crystal	space group	functional	E_vac − E_VBM [eV]
CsBi3As2Te2(0001) surface	R-3m, rhombohedral	ML-r2SCAN+rVV10	2.17